Predictions of a model fitted to DFT for known or invented materials:

ML-r²SCAN gives amorphous Si70Y26Co4 oxynitride with 35% N (remark: a learned potential made the glass) an energy of formation per atom of -2.42 eV/atom. ML-r²SCAN gives the (001) surface plane of Mo2Tm2O3 [C2/m, #12] a surface energy γ of 1.50 J m⁻².